A fitted model's guesses for known or invented materials (not simulated directly).

With ML-DFT-PBEsol, we obtain for a (301)-oriented tetragonal SrCo₉Zn₂ surface in I4₁/amd a surface energy of 1.9 J/m².
With ML-DFT-r2SCAN, we obtain for a (102)-oriented tetragonal La₂Ag₂In surface in P4/mbm an adsorption energy of H by r2SCAN of -0.7 eV.
Calculations on a (100)-oriented monoclinic Ca₂Ru₃O₈ surface in C2/m with ML-DFT-r2SCAN yield an ionization energy of 2.5 eV.
Calculations on one rhodium and one lanthanum atom with their lattice sites swapped in orthorhombic La₂RhB₆ in Pbam (charge: 0) with ML-DFT-r2SCAN yield an energy to exchange two nearby atoms of 5.6 eV.
With ML-DFT-r2SCAN, we obtain for monoclinic CaAg₂Zn₂ in C2/m a plasma frequency of 5.8 eV.
Calculations on the Al₀.₁₂₅Ga₀.₈₇₅Sb–In₀.₆₂₅Al₀.₃₇₅As heterointerface on a (001) In₀.₂₅Al₀.₇₅Sb substrate with ML-HSE06 + spin-orbit coupling (remark: this method failed a lab check) yield a hole barrier from the first layer into the second of 0.5 eV.
Calculations on BiO2 in P-1 (at 300 K) with ML-DFT-r2SCAN yield an isotopically pure lattice thermal conductivity of 3.2 W/(m K).
With ML-DD-RSH-CAM, we obtain for Si incorporated on the vanadium sublattice (Si_V) in monoclinic V₂O₃(SeO₃)₂ in P2₁/c (remark: further charges may be stable) a transition level above valence band (+1/0) of 1.8 eV.
Calculations on Co₀.₉₄Sc₀.₀₄B₀.₀₂ metallic glass with ML-DFT-r2SCAN (remark: a learned potential made the glass) yield a density of 8.5 g/cm³.
Calculations on K2SnSb2Se6 in P-3 with ML-DFT-r2SCAN yield an electronic permittivity by r2SCAN of 7.1.
Calculations on monoclinic Cs₆Ti₂Co₂I₃Br₁₃ in P2₁/c with ML-r²SCAN+U+rVV10 yield an electron effective mass of 27 electron masses.
With ML-DFT-r2SCAN, we obtain for Y4GePS2 in P2/m a shear modulus of 59 GPa.